TmPd2P (space group Pnma) / ML-r2SCAN meta-GGA / states at Fermi level: 0.24 per eV per atom
Ca2PtTe2 (space group Pnma, No. 62) / ML-r2SCAN+rVV10 / states at Fermi level: 0.034 per eV per atom
Th2TaTi3Se6 (space group P-3, No. 147) / ML-r2SCAN meta-GGA / states at Fermi level: 0.47 per eV per atom
Ho5Si3B (space group I-43d, No. 220) / ML-r2SCAN meta-GGA / states at Fermi level: 0.8 per eV per atom